Estimated by a model fitted to DFT

estimated HSE06 run on monoclinic ZrO2 (space group P21/c), Al on Zr's site next to a vacancy of Zr (remark: shallow levels aren't counted) finished: (-1/-3) level relative to the valence band maximum = 2.06 eV
ML-estimated HSE06 run on 3C-SiC (space group F-43m, no. 216), Al_Si-Al_Si (remark: shallow levels aren't counted) finished: (0/-1) level relative to the valence band maximum = 0.28 eV
surrogate HSE06 run on HfO2 (space group Pca21), Cu on Hf's site next to Ta on Hf's site (remark: shallow levels aren't counted) finished: (-6/-7) level relative to the valence band maximum = 5.88 eV
estimated HSE06 run on hexagonal GaN, vanadium at an interstitial site next to H at an interstitial site (remark: shallow levels aren't counted) finished: (+4/+3) level relative to the valence band maximum = 0.78 eV
ML-HSE06 run on C (space group Fd-3m), Al on C's site next to interstitial Fe (remark: shallow levels aren't counted) finished: (0/-1) level relative to the valence band maximum = 4.7 eV
ML-HSE06 run on fluorite CaF2, vanadium at an interstitial site next to a Nb atom occupying a Ca lattice site (remark: shallow levels aren't counted) finished: (0/-1) level relative to the valence band maximum = 8.32 eV
ML-predicted HSE06 run on diamond cubic Si (space group Fd-3m), Fe on Si's site next to interstitial Cl (remark: shallow levels aren't counted) finished: (+1/0) level relative to the valence band maximum = 1.02 eV
surrogate HSE06 run on monoclinic ordered Hf0.5Zr0.5O2 (space group Pc, no. 7), W_Hf-Sr_Hf, compositionally ordered alloy (remark: shallow levels aren't counted) finished: (0/-1) level relative to the valence band maximum = 3.45 eV
surrogate HSE06 run on hexagonal BN, V_B-Hf_B (remark: shallow levels aren't counted) finished: (-1/-2) level relative to the valence band maximum = 4.27 eV
ML-HSE06 run on low quartz (SiO2), Mg_Si-Ga_O (remark: shallow levels aren't counted) finished: (-1/-2) level relative to the valence band maximum = 6.33 eV
ML-predicted HSE06 run on zinc-blende InP (space group F-43m), N on P's site next to a vacancy of In (remark: shallow levels aren't counted) finished: (0/-1) level relative to the valence band maximum = 0.39 eV
ML-HSE06 run on β-Si3N4, Sn_Si-B_Si (remark: shallow levels aren't counted) finished: (-1/-3) level relative to the valence band maximum = 4.69 eV
ML-HSE06 run on bixbyite In2O3 (space group Ia-3), Mg on In's site next to interstitial Li (remark: shallow levels aren't counted) finished: (+1/0) level relative to the valence band maximum = 0.37 eV
ML-predicted HSE06 run on zircon-type HfSiO4, V_Hf-Al_Si (remark: shallow levels aren't counted) finished: (-1/-3) level relative to the valence band maximum = 2.05 eV
ML-estimated HSE06 run on θ-Al2O3 (space group C2/m), Ca on Al's site next to Nb on Al's site (remark: shallow levels aren't counted) finished: (+1/0) level relative to the valence band maximum = 3.74 eV
ML-estimated HSE06 run on tetragonal SrTiO3, K_i-Co_i (remark: shallow levels aren't counted) finished: (+2/+1) level relative to the valence band maximum = 3.36 eV
ML-predicted HSE06 run on 2H-WSe2, Mg_W-Hf_W (remark: shallow levels aren't counted) finished: (-1/-2) level relative to the valence band maximum = 0.74 eV
surrogate HSE06 run on MgO (space group Fm-3m), P on Mg's site next to Zr on Mg's site (remark: shallow levels aren't counted) finished: (+3/+2) level relative to the valence band maximum = 4.16 eV
ML-estimated HSE06 run on tungstenite (WS2) (space group P63/mmc, no. 194), V_S-Se_S (remark: shallow levels aren't counted) finished: (0/-1) level relative to the valence band maximum = 1.05 eV
ML-predicted HSE06 run on β-Ga2O3, Be_Ga-As_O (remark: shallow levels aren't counted) finished: (+2/0) level relative to the valence band maximum = 2.36 eV
ML-HSE06 run on wurtzite AlN (space group P63mc, no. 186), Ni_i-Li_Al (remark: shallow levels aren't counted) finished: (+1/0) level relative to the valence band maximum = 0.9 eV
ML-HSE06 run on c-BAs, H_i-Se_As (remark: shallow levels aren't counted) finished: (+1/0) level relative to the valence band maximum = 0.1 eV